Machine-learning estimates, not calculations

ML-estimated HSE06 predicts that La on Zr's site next to Na on Si's site in ZrSiO4 (space group I41/amd) has an E_b (energy cost of separating the pair) for (La_Zr-Na_Si)′′ from La_Zr′ + Na_Si′ of 0.22 eV.
ML-estimated HSE06 predicts that a pair made of the vanadium interstitial and C-site As in 4H-silicon carbide (space group No. 186) has an E_b (energy cost of separating the pair) for (As_C-vanadium_i)^{••} from As_C^{•} + vanadium_i^{•} of -0.1 eV.
ML-HSE06 predicts that a pair made of the F interstitial and Sn-site Al in alpha-stannous oxide (space group No. 129) has an E_b (energy cost of separating the pair) for (Al_Sn-F_i)^{×} from Al_Sn^{•} + F_i′ of 0.63 eV.
surrogate HSE06 gives a pair made of the H interstitial and Hf-site Sn in monoclinic hafnia an E_b (energy cost of separating the pair) for (Sn_Hf-H_i)′ from Sn_Hf^{×} + H_i′ of 0.41 eV.
estimated HSE06 gives Y on Sc's site next to Zn on Sc's site in cubic Sc2O3 (space group Ia-3) an E_b (energy cost of separating the pair) for (Y_Sc-Zn_Sc)′′′ from Y_Sc^{×} + Zn_Sc′′′ of 0.27 eV.
estimated HSE06 predicts that a pair made of Al-site Ca and Al-site Ba in rhombohedral LAO (remark: shallow levels aren't counted) has an acceptor level (0/−) above E_v of 1.25 eV.
estimated r2SCAN gives interstitial Te diffusion in zinc blende ZnS (q = 0) a migration barrier of 0.7 eV.
estimated HSE06 predicts that a pair made of Ge-site La and O-site C in rutile germania (remark: shallow levels aren't counted) has a transition level (3+/+) above E_v of 1.86 eV.
ML-HSE06 gives a pair made of the vanadium interstitial and Al-site Cd in α-aluminum oxide (space group No. 167) an E_b (energy cost of separating the pair) for (Cd_Al-vanadium_i)′ from Cd_Al′ + vanadium_i^{×} of 0.5 eV.
ML-estimated HSE06 gives a pair made of the Cr interstitial and an In vacancy in indium(III) phosphide (InP) (remark: shallow levels aren't counted) a donor level (+/0) above E_v of 0.16 eV.
ML-estimated HSE06 predicts that a pair made of Al-site P and Al-site Fe in aluminum nitride (AlN) has an E_b (energy cost of separating the pair) for (Fe_Al-P_Al)^{••} from Fe_Al^{×} + P_Al^{••} of 0.05 eV.
ML-HSE06 predicts that a pair made of the Li interstitial and the Co interstitial in zinc(II) oxide (ZnO) has an E_b (energy cost of separating the pair) for neutral pair from neutral constituents of -0.4 eV.